Estimates for ideal, clean interfaces

Au(111) on V-ended VB2(0001) (aluminium diboride structure) was studied in surrogate r²SCAN+rVV10 (remark: this method has passed no lab check, and failed one on pairs that react), where its W_sep equals 4.3 J m⁻².
a film of bismuth dioxide (111) [C2/c] on MgAl2Se4(0001) [R-3m] was studied in surrogate r²SCAN+rVV10, where its W_sep equals 0.59 J m⁻².
Within surrogate r²SCAN+rVV10, a film of tantalum monoboride (010) [Cmcm] on molybdenum dioxide (100) [P42/mnm] is found to have a W_sep of 3.55 J m⁻².
Within surrogate r²SCAN+rVV10, a film of AlGaN2(010) [Pmc21] [wurtzite (10-10)] on 6H silicon carbide (10-10) is found to have a W_sep of 4.54 J m⁻².
Within surrogate r²SCAN+rVV10, a film of dirhodium phosphide (100) [Fm-3m] on sodium chloride (110) [Fm-3m] (remark: this method failed a lab check: work of separation) is found to have a W_sep of 0.88 J m⁻².
Within surrogate r²SCAN+rVV10, a film of PrCd(111) [Pm-3m] on tantalum ditelluride (20-1) [C2/m] is found to have a W_sep of 1.39 J m⁻².
Within surrogate r²SCAN+rVV10, a film of NbRh3(111) [Pm-3m] on palladium(100) [Fm-3m] is found to have a W_sep of 4.31 J m⁻².
Within surrogate r²SCAN+rVV10, a film of molybdenum phosphide (0001) [P-6m2] on SRO(100) [Pnma] is found to have a W_sep of 3.15 J m⁻².
a film of ytterbium disilicide (10-11) [P6/mmm] on Co2MnSi(110) [Fm-3m] was studied in surrogate r²SCAN+rVV10, where its W_sep equals 3.06 J m⁻².
Pm-3m VIr3(110) on Pnma GeSe(001) was studied in surrogate r²SCAN+rVV10 (remark: this method failed a lab check: work of separation), where its W_sep equals 2.75 J m⁻².
Within surrogate r²SCAN+rVV10, a film of titanium monoboride (001) [Pnma] on Ti3O(0001) [P-31c] is found to have a W_sep of 4.81 J m⁻².
a film of CuAl(11-2) [C2/m] on FeCo(110) [Pm-3m] was studied in surrogate r²SCAN+rVV10, where its W_sep equals 3.44 J m⁻².
Within surrogate r²SCAN+rVV10, a film of HoTl(100) [Pm-3m] on barium stannate (100) [Pm-3m] (remark: this method failed a lab check: work of separation) is found to have a W_sep of 3.74 J m⁻².
Within surrogate r²SCAN+rVV10, a film of lanthanum monotelluride (100) [Fm-3m] on gallium selenide (0001) [P-6m2] (remark: this method failed a lab check: work of separation) is found to have a W_sep of 0.46 J m⁻².
Within surrogate r²SCAN+rVV10, a film of indium(110) [I4/mmm] on barium hexafluorotitanate (10-10) [R-3m] (remark: this method failed a lab check: work of separation) is found to have a W_sep of 0.23 J m⁻².
the yttrium(0001)–Ti-terminated 211 MAX-type Ti2AlC(0001) interface was studied in surrogate r²SCAN+rVV10 (remark: this method has passed no lab check, and failed one on pairs that react), where its W_sep equals 3.05 J m⁻².
Within surrogate r²SCAN+rVV10, a film of technetium(0001) [P63/mmc] on silver bromide (100) [Fm-3m] (remark: this method failed a lab check: work of separation) is found to have a W_sep of 1.66 J m⁻².
a film of iron platinum (101) [P4/mmm] on HfMo2(110) [Fd-3m] was studied in surrogate r²SCAN+rVV10, where its W_sep equals 4.08 J m⁻².
a film of rhodium(100) [Fm-3m] on zinc fluoride (100) [P42/mnm] was studied in surrogate r²SCAN+rVV10 (remark: this method failed a lab check: work of separation), where its W_sep equals 0.75 J m⁻².
Fd-3m YRh2(111) on P-3m1 CaMg2Sb2(0001) was studied in surrogate r²SCAN+rVV10 (remark: this method failed a lab check: work of separation), where its W_sep equals 2.18 J m⁻².
the lead(111)–Zr-terminated orthorhombic perovskite-type strontium zirconate (101) interface was studied in surrogate r²SCAN+rVV10 (remark: this method failed a lab check: a work of adhesion's change between two substrates), where its W_sep equals 0.6 J m⁻².
I4/m Nb5Se4(100) on Pnnm Pd2B(110) was studied in surrogate r²SCAN+rVV10, where its W_sep equals 0.88 J m⁻².
Fm-3m Rh(100) on Pm-3m KMgH3(110) was studied in surrogate r²SCAN+rVV10 (remark: this method failed a lab check: work of separation), where its W_sep equals 2.31 J m⁻².
the strontium(111)–fluorite-type nickel disilicide (110) interface was studied in surrogate r²SCAN+rVV10 (remark: this method has passed no lab check, and failed one on pairs that react), where its W_sep equals 2.07 J m⁻².
a film of trinickel silicide (110) [Pm-3m] on hafnium monosilicide (001) [Pnma] was studied in surrogate r²SCAN+rVV10, where its W_sep equals 4.18 J m⁻².
a film of chromium tetraboride (101) [Pnnm] on molybdenum phosphide (0001) [P-6m2] was studied in surrogate r²SCAN+rVV10, where its W_sep equals 5.06 J m⁻².
Within surrogate r²SCAN+rVV10, a film of platinum monogermanide (001) [Pnma] on FeAl3Si2(001) [Pbcn] is found to have a W_sep of 2.76 J m⁻².
Within surrogate r²SCAN+rVV10, a film of Ni3Sn4(20-1) [C2/m] on Ag3PSe4(010) [Pmn21] (remark: this method failed a lab check: work of separation) is found to have a W_sep of 1.36 J m⁻².
a film of YIr2(111) [Fd-3m] on cobalt disilicide (110) [Fm-3m] was studied in surrogate r²SCAN+rVV10, where its W_sep equals 3.78 J m⁻².
Within surrogate r²SCAN+rVV10, a film of YPt3(110) [Pm-3m] on sodium azide (11-20) [R-3m] (remark: this method failed a lab check: work of separation) is found to have a W_sep of 0.97 J m⁻².
Within surrogate r²SCAN+rVV10, a film of titanium digermanide (010) [Fddd] on Nb5N6(0001) [P63/mcm] is found to have a W_sep of 2.26 J m⁻².
Within surrogate r²SCAN+rVV10, Fe(110) on NaTaO3(010) (orthorhombic perovskite structure) (remark: this method failed a lab check: a work of adhesion's change between two substrates) is found to have a W_sep of 0.72 J m⁻².